# Estimates from a network trained on simulations for known or invented materials

Q: What does ML-r2SCAN+rVV10 give for BiTlSe2 (R3m, no. 160)?
A: The estimated electronic band gap is 0.6 eV.

Task: estimate the ML-HSE06+SOC result for CdSe/In0.8125Ga0.1875As0.5P0.5 on Zn0.125Cd0.875Se(001) (remark: this method failed a lab check).
Answer: Ev(CdSe) - Ev(In0.8125Ga0.1875As0.5P0.5) -0.6 eV

Q: What does ML-r2SCAN give for a-ZrO2 with a largely disordered HfRu overlayer (remark: a learned potential made the glass)?
A: The W_sep (unrelaxed) is 4.3 J m-2.

Q: What does ML-r2SCAN+rVV10 with HSE06 band edges give for Ta vacancy in Ca2TaTe4 (Cm) (in the growth that favours it most) (remark: further charges may be stable)?
A: The ΔHf (EF = E_VBM + Eg/2) is 1.2 eV.